amorphous As70Se30 / ML-r2SCAN+D3 (remark: a learned potential made the glass) / formation energy per atom 0.06 eV atom⁻¹
Si–Ti–O–N glass (28.2 at.% Si, 7.1 at.% Ti, 53.1 at.% O and 11.7 at.% N) / ML-r2SCAN (remark: a learned potential made the glass) / formation energy per atom -2.54 eV atom⁻¹
amorphous Ta59Si33Sc8 oxide / ML-r2SCAN (remark: a learned potential made the glass) / formation energy per atom -2.98 eV atom⁻¹
amorphous Y51Si39Ti10 oxynitride with 10% N / ML-r2SCAN (remark: a learned potential made the glass) / formation energy per atom -3.21 eV atom⁻¹
amorphous Si64La20Y16 oxynitride with 28% N / ML-r2SCAN (remark: a learned potential made the glass) / formation energy per atom -2.67 eV atom⁻¹
amorphous As58Mg27La15 oxynitride with 38% N / ML-r2SCAN (remark: a learned potential made the glass) / formation energy per atom -1.81 eV atom⁻¹
amorphous Ge33Si10Te57 / ML-r2SCAN+D3 (remark: a learned potential made the glass) / formation energy per atom 0.06 eV atom⁻¹
SeS glass (atomic ratio Se:S = 76:24) / ML-r2SCAN+D3 (remark: a learned potential made the glass) / formation energy per atom 0.07 eV atom⁻¹
Si–Al–Ta–O–N glass (29.7 at.% Si, 3.8 at.% Al, 1 at.% Ta, 60.9 at.% O and 4.6 at.% N) / ML-r2SCAN (remark: a learned potential made the glass) / formation energy per atom -2.77 eV atom⁻¹
GeAsTe glass (atomic ratio Ge:As:Te = 6:9:85) / ML-r2SCAN+D3 (remark: a learned potential made the glass) / formation energy per atom 0.12 eV atom⁻¹
AsSbTeSe glass (atomic ratio As:Sb:Te:Se = 42:18:26:14) / ML-r2SCAN+D3 (remark: a learned potential made the glass) / formation energy per atom 0.05 eV atom⁻¹
GaTeSeS glass (atomic ratio Ga:Te:Se:S = 8:27:5:60) / ML-r2SCAN+D3 (remark: a learned potential made the glass) / formation energy per atom -0.06 eV atom⁻¹
GeAsSeO glass (atomic ratio Ge:As:Se:O = 5:21:25:49) / ML-r2SCAN+D3 (remark: a learned potential made the glass) / formation energy per atom -0.98 eV atom⁻¹
Si–Sc–Sr–Ti–O–N glass (17 at.% Si, 11.7 at.% Sc, 8.1 at.% Sr, 3.6 at.% Ti, 44.6 at.% O and 14.9 at.% N) / ML-r2SCAN (remark: a learned potential made the glass) / formation energy per atom -2.77 eV atom⁻¹
amorphous Al46Sc28Se26 oxide / ML-r2SCAN (remark: a learned potential made the glass) / formation energy per atom -2.84 eV atom⁻¹
GaAsTeSe glass (atomic ratio Ga:As:Te:Se = 14:5:75:6) / ML-r2SCAN+D3 (remark: a learned potential made the glass) / formation energy per atom -0.04 eV atom⁻¹
Sc–Si–Y–O glass (18.4 at.% Sc, 15.8 at.% Si, 2.6 at.% Y and 63.2 at.% O) / ML-r2SCAN (remark: a learned potential made the glass) / formation energy per atom -3.34 eV atom⁻¹
Si–Ta–O glass (19.4 at.% Si, 11.9 at.% Ta and 68.7 at.% O) / ML-r2SCAN (remark: a learned potential made the glass) / formation energy per atom -2.93 eV atom⁻¹
GaSiSbSe glass (atomic ratio Ga:Si:Sb:Se = 7:5:8:80) / ML-r2SCAN+D3 (remark: a learned potential made the glass) / formation energy per atom -0.14 eV atom⁻¹
Si–Ta–Ti–O glass (29.7 at.% Si, 2 at.% Ta, 1.3 at.% Ti and 67 at.% O) / ML-r2SCAN (remark: a learned potential made the glass) / formation energy per atom -2.93 eV atom⁻¹
amorphous Mo52Y31Sb17 oxide / ML-r2SCAN (remark: a learned potential made the glass) / formation energy per atom -2.59 eV atom⁻¹
amorphous As25Sb12Se63 / ML-r2SCAN+D3 (remark: a learned potential made the glass) / formation energy per atom -0.06 eV atom⁻¹
Al–Y–Te–Ti–O glass (14.2 at.% Al, 9.3 at.% Y, 7.8 at.% Te, 6 at.% Ti and 62.8 at.% O) / ML-r2SCAN (remark: a learned potential made the glass) / formation energy per atom -2.91 eV atom⁻¹
amorphous As63Ti37 oxide / ML-r2SCAN (remark: a learned potential made the glass) / formation energy per atom -2.25 eV atom⁻¹
Si–Sr–Ta–O glass (13.6 at.% Si, 12.1 at.% Sr, 10 at.% Ta and 64.3 at.% O) / ML-r2SCAN (remark: a learned potential made the glass) / formation energy per atom -3.11 eV atom⁻¹
Al–Ta–O glass (35.7 at.% Al, 3.1 at.% Ta and 61.2 at.% O) / ML-r2SCAN (remark: a learned potential made the glass) / formation energy per atom -3.09 eV atom⁻¹
SiAsSbS glass (atomic ratio Si:As:Sb:S = 8:20:24:48) / ML-r2SCAN+D3 (remark: a learned potential made the glass) / formation energy per atom -0.22 eV atom⁻¹
GaGeTeSe glass (atomic ratio Ga:Ge:Te:Se = 13:19:35:33) / ML-r2SCAN+D3 (remark: a learned potential made the glass) / formation energy per atom -0.18 eV atom⁻¹
Mg–Ge–Al–O–N glass (28.4 at.% Mg, 11.5 at.% Ge, 6 at.% Al, 41.7 at.% O and 12.4 at.% N) / ML-r2SCAN (remark: a learned potential made the glass) / formation energy per atom -2.23 eV atom⁻¹
amorphous Si83Ta17 oxynitride with 34% N / ML-r2SCAN (remark: a learned potential made the glass) / formation energy per atom -2.16 eV atom⁻¹
amorphous Si68Al18Sr14 oxide / ML-r2SCAN (remark: a learned potential made the glass) / formation energy per atom -3.03 eV atom⁻¹
Si–Ta–Sr–O–N glass (19.9 at.% Si, 10.8 at.% Ta, 4.2 at.% Sr, 53.4 at.% O and 11.7 at.% N) / ML-r2SCAN (remark: a learned potential made the glass) / formation energy per atom -2.60 eV atom⁻¹